# Output of a DFT surrogate for real and hypothetical materials

ML-DFT (r2SCAN) run on Fe₅Mn(131) in Cmmm finished: surface formation energy = 2.30 J/m²
ML-r²SCAN+rVV10 with HSE06 band edges run on Ga₂Te₅(100)/CaAl₄O₇(100) interface finished: ΔEv (Ga₂Te₅ relative to CaAl₄O₇) = 1.21 eV
ML-r²SCAN+rVV10 with HSE06 band edges run on Fm-3m CrN(100) on I41/a SrWO4(001) finished: ΔEv (CrN relative to SrWO₄) = 3.81 eV
ML-DFT (r2SCAN) run on Na₃Al₃Br₈Cl₄ in R3m finished: enthalpy of formation = -1.61 eV/atom
ML-DFT (r2SCAN) run on W₄SbB₂ in R3m finished: G-modulus = 111 GPa
ML-r²SCAN+rVV10 run on BeAlGaSn₂N₄ in F4̄3m finished: enthalpy of formation = -0.53 eV/atom
ML-r²SCAN+rVV10 run on actinium oxide (Ac₂O₃) in P2₁/c finished: isotope-pure κph at room temperature, averaged over directions (BTE, r2SCAN) = 2.14 W/m·K
ML-r²SCAN+U run on F₂P₃O₁₀ in P2₁/m finished: hole mass = 8.9 m_0
ML-r²SCAN with HSE06's shift run on amorphous Mg51Co49 oxide (remark: a learned potential made the glass; this method failed a lab check) finished: estimated Eg (Tauc) = 3.77 eV
ML-r²SCAN+rVV10 run on Na3Al10In5Se24 in F-43m finished: enthalpy of formation = -0.93 eV/atom
ML-r²SCAN+rVV10 run on S₂Pd₂Ti in R3̄m finished: ωp = 3.32 eV
ML-r²SCAN with HSE06 band edges run on ordered BeTe₀.₅Se₀.₅ in Cmmm, beryllium self-interstitial (Beᵢ), growth conditions giving the lowest defect formation energy (remark: further charges may be stable) finished: midgap formation energy = 3.12 eV
ML-r²SCAN on a learned potential's paths run on Co₁₂Ge₇Pb₇ in F222, migration of the cobalt vacancy, path: the easiest finished: activation barrier for hopping = 1.28 eV
ML-DFT (r2SCAN) run on crystalline Hf₃SnN₄ gate electrode on a-Al₂O₃ (remark: a learned potential made the glass) finished: unrelaxed Wad = 1.07 J/m²
ML-DFT (r2SCAN) run on amorphous SiO2/HfO2 with an oxide layer of 50% Be and 50% Rb, at 3.6×10¹⁴ cations/cm² (remark: a learned potential made the glass; this method failed a lab check; the HfO2 is largely crystalline) finished: Vth shift = -1.184 V
ML-DFT (r2SCAN) run on YSn2 in Cmmm, (010) surface finished: surface formation energy = 0.82 J/m²
ML-DFT (r2SCAN) run on crystalline Nb₃ZrN₄ gate electrode on a-HfSiO₄ (remark: a learned potential made the glass; this method failed a lab check) finished: effective work function (EWF) = 4.28 eV
ML-DFT (r2SCAN) run on rubidium hexafluorostannate (Rb₂SnF₆) in P4₂/mnm, neutral vacancy on the rubidium sublattice (V_Rb), at the Rb-rich extreme finished: E_form = 8.04 eV
ML-DFT (r2SCAN) run on Zn on amorphous HfSiO4 (remark: a learned potential made the glass) finished: unrelaxed Wad = 0.46 J/m²
ML-DFT (r2SCAN) run on Au2Ge in Pnma, (101) surface finished: surface formation energy = 0.56 J/m²
ML-DFT (r2SCAN) run on Ba₂Au₆SeMg in C2/m finished: enthalpy of formation = -0.72 eV/atom
ML-DFT (r2SCAN) run on Y2Ir3CuSn4 in P-4m2 finished: ωp = 4.20 eV
ML-DD-RSH-CAM run on zinc rhodium oxide (ZnRh₂O₄) in Fd3̄m, chlorine at the oxygen position (Cl_O) (remark: further charges may be stable) finished: (−1/0) charge transition level above the VBM = 3.33 eV
ML-DFT (r2SCAN) run on LaZnAsO in P4/nmm, paired La-on-Zn and Zn-on-La antisites, charge: 0 finished: antisite pair formation energy (nearby sites) = 5.86 eV
ML-DFT (r2SCAN) run on Cu₂Cd₃Ge₄S₁₂ in I4̄ finished: conduction-band effective mass = 0.248 m_0
ML-DFT (r2SCAN) run on LuCu₂O₄ in C2/c finished: enthalpy of formation = -1.90 eV/atom
ML-DFT (r2SCAN) run on BaMgAs₂ in Imm2 finished: estimated band-gap energy = 0.00 eV
ML-G0W0 with spin-orbit coupling run on Sr₂CdP₂ in Cmc2₁ finished: estimated band-gap energy = 1.86 eV
ML-DFT (r2SCAN) run on RbCaI₃ in Cmcm finished: G-modulus = 7.2 GPa
ML-RPBE run on YFeSe(110) in P2₁3 finished: energy of hydrogen adsorption with the revised Perdew–Burke–Ernzerhof (RPBE) functional = -0.59 eV
ML-r²SCAN+rVV10 run on CuGaBi in F4̄3m finished: ωp = 7.96 eV
ML-hybrid DFT (HSE06) run on ZnV₂F₇ in P2₁/c finished: estimated band-gap energy = 0.54 eV